# Properties predicted by machine learning (not simulated directly)

[ML-r2SCAN+rVV10 and HSE06] RbFeSe₂ (space group No. 15): static εr = 8
[ML-r2SCAN with HSE06's shift] glassy Hf₂₄.₁Ta₄.₂Ti₄.₂O₆₇.₄ (remark: a learned potential made the glass; this method failed a lab check): estimated optical gap E_opt from Tauc extrapolation = 4.4 eV
[ML-r²SCAN] glassy BN:H (53 at.% B, 42 at.% N and 5 at.% H, 2.975 g/cm3) (remark: a learned potential made the glass): static relative permittivity εr = 9
[ML-r²SCAN] Y₂PN (space group No. 13): CBM effective mass = 0.4 m0
[ML-DD-RSH-CAM with spin-orbit coupling] LiBe₂AlGe₄S₈Cl₈ (space group No. 1): estimated electronic band gap = 5.2 eV
[ML-r2SCAN+rVV10] indium(101) on molybdenum monoboride (112) (α-MoB type) (remark: this method failed a lab check): work of separation = 2.1 J/m^2
[ML-r²SCAN] (111)-oriented ZnReSiO₂N₂ surface (space group No. 115), from the bulk band edges: valence band maximum below the vacuum level = 5.2 eV
[an ML model of a dielectric-dependent hybrid with spin–orbit coupling] β-(Al₀.₇₅In₀.₂₅)₂O₃–β-Al₀.₅In₀.₂₅Ga₁.₂₅O₃ heterointerface on a (010) β-Ga₂O₃ substrate (remark: this method failed a lab check): VBO (first layer − the second layer) = -0.3 eV